A fitted model's guesses for known or invented materials (not calculations).

| Formula | Symmetry | Method | High-frequency dielectric constant ε_∞ |
|---|---|---|---|
| La3CuSnS7 | C2/m | ML-HSE06 | 6.3 |